According to ML-r2SCAN+rVV10, amorphous Co68Al32 oxynitride with 55% N (remark: a learned potential made the glass) has a mass density (ρ) of 4.69 g/cm^3.
According to ML-r2SCAN+rVV10, Mo(110) on Hf-ended SrHfO3(010) (orthorhombic perovskite structure) (remark: this method failed a lab check) has an ideal work of separation of 1.73 J/m2.
According to ML-r2SCAN with HSE06's shift, amorphous (ZrO2)0.675(Lu2O3)0.325 (remark: a learned potential made the glass; this method failed a lab check) has an estimated band gap energy by the Tauc method of 5.21 eV.
According to ML-DFT-r2SCAN, the (310) surface of Cu5Se3 (I4/mmm) has a surface energy σ of 0.25 J/m2.
According to ML-DFT-r2SCAN, amorphous (HfO2)0.57(SiO2)0.34(TiO2)0.09 (remark: a learned potential made the glass) has a DC dielectric constant of 12.3.
At the ML-r2SCAN+rVV10 level, Al2BiS4 (#126) shows a direction-averaged phonon thermal conductivity of the isotopically pure crystal at room temperature from the Boltzmann transport equation with r2SCAN of 5.5 W m-1 K-1.
At the ML-DFT-r2SCAN level, Ti2Co2O7 (#14) shows a rigidity modulus of 79 GPa.
According to ML-DFT-r2SCAN, Cr2Sr6Al2OP8 (#2) (remark: without LO-TO splitting) has a highest-frequency Γ mode without LO–TO splitting of 560 1/cm.